Estimated by a model fitted to DFT

When N on O's site next to Ti on La's site in rhombohedral LaAlO3 is calculated with surrogate HSE06 (remark: shallow levels aren't counted), the ε(+4/+2) measured down from the conduction band edge is 3.87 eV. When a sodium atom occupying a boron site paired with a K_i interstitial in cubic BAs (F-43m) is calculated with ML-predicted HSE06 (remark: shallow levels aren't counted), the ε(+1/0) measured down from the conduction band edge is 1.54 eV. We ran ML-predicted HSE06 on Hf on In's site next to W on In's site in cubic In2O3 (remark: shallow levels aren't counted) and found that its CBM-referenced depth of ε(+4/+3) is 0.38 eV. We ran ML-HSE06 on Be at an interstitial site with the O monovacancy as its nearest neighbour in α-Al2O3 (R-3c) (remark: shallow levels aren't counted) and found that its +2/+1 level below the conduction band minimum is 2.03 eV. When Ga occupying one Zr site directly beside an extra Cu atom between lattice sites in monoclinic ZrO2 is calculated with surrogate HSE06 (remark: shallow levels aren't counted), the E_C − ε(+2/+1) is 4.48 eV. We ran ML-HSE06 on a vacancy left by a missing W atom directly beside P substituting for W in bulk 2H-WS2 (remark: shallow levels aren't counted) and found that its -2/-3 level below the conduction band minimum is 0.21 eV. When the 1NN complex of Be substituting for Mo with Co at an interstitial site in bulk 2H-MoS2 is calculated with surrogate HSE06 (remark: shallow levels aren't counted), the -1/-2 level below the conduction band minimum is 0.73 eV. We ran ML-HSE06 on a complex of Ag in place of one Si atom and Sn in place of one Ge atom in zinc-blende SiGe (F-43m) (an ordered alloy) (remark: shallow levels aren't counted) and found that its ε(0/-1) measured down from the conduction band edge is 0.65 eV. When a complex of a single Hf atom replacing Ga and a vacant Zn site at nearest-neighbour separation in InGaZnO4 (P2/m) (an ordered alloy) is calculated with estimated HSE06 (remark: shallow levels aren't counted), the depth of the +2/+1 level below the CBM is 2.4 eV. When C on Zn's site next to interstitial Mn in wurtzite ZnO is calculated with estimated HSE06 (remark: shallow levels aren't counted), the transition level below conduction band (+4/+3) is 1.9 eV. When the C vacancy beside B on the C site in diamond is calculated with surrogate HSE06 (remark: shallow levels aren't counted), the depth of the -2/-3 level below the CBM is 0.52 eV. We ran ML-HSE06 on the nearest-neighbour pair of a single Cu atom replacing Ge and Be on the Ge sublattice in α-quartz GeO2 (P3121) (remark: shallow levels aren't counted) and found that its -4/-5 transition level relative to the CBM (downward) is 0.45 eV. When a complex of Nb replacing a Hf atom and an Y_Hf substitution in ferroelectric orthorhombic HfO2 is calculated with surrogate HSE06 (remark: shallow levels aren't counted), the -3/-4 transition level relative to the CBM (downward) is 0.2 eV. We ran ML-HSE06 on P substituting for N paired with the As_N substitutional defect at nearest-neighbour distance in wurtzite AlN (remark: shallow levels aren't counted) and found that its transition level below conduction band (+1/0) is 3.8 eV. We ran ML-HSE06 on interstitial F beside Ti at an Y site in bixbyite Y2O3 (remark: shallow levels aren't counted) and found that its -1/-2 level below the conduction band minimum is 0.38 eV. When a complex of Al on the Si site and an As_N substitution in β-Si3N4 (P63/m) is calculated with ML-estimated HSE06 (remark: shallow levels aren't counted), the transition level below conduction band (+3/+2) is 5.41 eV. When Lu on C's site next to interstitial N in 4H-SiC is calculated with estimated HSE06 (remark: shallow levels aren't counted), the charge transition level (+1/0) below the conduction band minimum is 1.59 eV. We ran ML-estimated HSE06 on a nearest-neighbor pair of an extra, interstitial potassium atom and a F_i interstitial in cubic Sc2O3 (Ia-3) (remark: shallow levels aren't counted) and found that its CBM-referenced depth of ε(+1/0) is 4.69 eV. We ran ML-estimated HSE06 on the S_F-V_Ca pair in fluorite CaF2 (remark: shallow levels aren't counted) and found that its distance of the +2/+1 level below the conduction band is 7.3 eV. When a complex of Ge on the Zn sublattice and the Se_i defect at nearest-neighbour separation in zinc-blende ZnSe (F-43m) is calculated with ML-estimated HSE06 (remark: shallow levels aren't counted), the energy of the +2/0 transition below the conduction band bottom is 1.2 eV. When the Sc_Mg-Be_i pair in B1 MgO is calculated with ML-HSE06 (remark: shallow levels aren't counted), the transition level below conduction band (0/-1) is 0.03 eV. When Zn on Ga's site next to interstitial O in β-Ga2O3 is calculated with estimated HSE06 (remark: shallow levels aren't counted), the ε(+1/0) measured down from the conduction band edge is 3.38 eV. We ran estimated HSE06 on the Zr_Ga-F_i pair in wurtzite GaN (P63mc) (remark: shallow levels aren't counted) and found that its +2/+1 transition level relative to the CBM (downward) is 2.98 eV. When substitutional carbon on the zirconium sublattice next to substitutional tungsten on the zirconium sublattice in HfZrO4 (Pc) (an ordered alloy) is calculated with surrogate HSE06 (remark: shallow levels aren't counted), the transition level below conduction band (0/-2) is 1.34 eV.